Estimates, from a fitted model

The room-temperature ML-estimated Debye temperature for VYB4 is approximately 857 K.

The room-temperature ML-estimated Debye temperature for Ni4BH is approximately 487 K.

The room-temperature ML-estimated Debye temperature for K3O is approximately 185 K.

The room-temperature ML-estimated Debye temperature for Sc5Te2As2 (Cmce) is approximately 324 K.